formula & theory & remark & E$_c$ − E$_F$ at the interface [eV] \\
\hline
Yb/AlN(10$\bar{1}$0) stack & ML-r2SCAN with HSE06 band edges & this method failed a lab check & 2.5 \\
RuO$_2$/SiGe(001) stack & ML-r2SCAN with HSE06 band edges & this method failed a lab check & 0.7 \\
Pd$_2$Ga/O-terminated diamond(001) stack & ML-r2SCAN with HSE06 band edges & this method failed a lab check & 3.1 \\
HfW2 on Cd2SeTe(001) & ML-r2SCAN with HSE06 band edges & this method failed a lab check & 0.0 \\
Eu/AlN(10$\bar{1}$0) stack & ML-r2SCAN with HSE06 band edges & this method failed a lab check & 2.5 \\
ScPd/AlGaN$_2$(000$\bar{1}$) stack & ML-r2SCAN with HSE06 band edges & this method failed a lab check & 1.5 \\
VPt$_2$/InAlP$_2$(001) stack & ML-r2SCAN with HSE06 band edges & this method failed a lab check & 1.1 \\
TaB on Si(111), with segregated Ir & ML-r2SCAN with HSE06 band edges & this method failed a lab check & 0.6 \\
Zr$_5$Ge$_3$/CdZnTe$_2$(001) stack & ML-r2SCAN with HSE06 band edges & this method failed a lab check & 0.7 \\
NiGa/6H-SiC(000$\bar{1}$) stack & ML-r2SCAN with HSE06 band edges & this method failed a lab check & 1.4 \\
YAg/InP(001) stack & ML-r2SCAN with HSE06 band edges & this method failed a lab check & 0.0 \\
YIn/BAs(110) stack & ML-r2SCAN with HSE06 band edges & this method failed a lab check & 1.5 \\
ScPd$_2$Ga/4H-SiC(0001) stack & ML-r2SCAN with HSE06 band edges & this method failed a lab check & 1.5 \\
ScPt$_3$/BeTe(001) stack & ML-r2SCAN with HSE06 band edges & this method failed a lab check & 1.9 \\
PdGa$_5$/AlGaN$_2$(0001) stack & ML-r2SCAN with HSE06 band edges & this method failed a lab check & 1.7 \\
PdGa on Ga2AsSb(001) & ML-r2SCAN with HSE06 band edges & this method failed a lab check & 0.2 \\